Estimates for ideal, clean interfaces

crystal; method; remark; separation work [J/m2]
Rh2O3(010) (Pbcn) grown on GeTe(110) (Fm-3m); ML-estimated r²SCAN+rVV10; -; 1.35
MgPd(110) (Pm-3m) grown on NaI(100) (Fm-3m); ML-estimated r²SCAN+rVV10; this method failed a lab check: work of separation; 0.47
NiAl(110) (Pm-3m) grown on CaGeN2(110) (I-42d); ML-estimated r²SCAN+rVV10; this method failed a lab check: work of separation; 1.47
Fm-3m Xe(110) on P-3m1 BaMg2Bi2(0001); ML-estimated r²SCAN+rVV10; -; 0.15